Properties predicted by machine learning for materials that may not exist (not simulated directly):

[ML-HSE06] Cu3Pr3Sb4 (I-43d), (100) facet, from the bulk band edges (remark: 4f levels left out): VBM depth below vacuum = 4.00 eV
[ML-r2SCAN] Cu2Al3Mg (Cmmm), neutral magnesium vacancy (VMg), Mg-rich growth conditions: ΔE_f = 0.47 eV
[ML-r2SCAN] YNi on CdTe(001): γ_int = -0.69 J m-2
[ML-HSE06] Al4BaO7 (Pmn2_1), oxygen antisite on the barium site (OBa) (remark: further charges may be stable): (0/+1) donor level above the valence band = 0.90 eV
[ML-r2SCAN+rVV10] orthorhombic lead zirconate (011) deposited on hexagonal gallium nitride (10-10) (remark: this method failed a lab check): ideal work of separation = 1.64 J m-2
[ML-r2SCAN+rVV10] FeSi-structured rhodium silicide (001)–ruthenium aluminide (110) interface (remark: this method failed a lab check): ideal work of separation = 3.69 J m-2
[ML-r2SCAN] Zn3La2Sc3 (P-62m): estimated band gap = 0.00 eV
[ML-r2SCAN, quasi-harmonic to first order] Fe2CaB4 (Immm): mean linear thermal expansion coefficient at 300 K from r2SCAN = 7.8 ppm/°C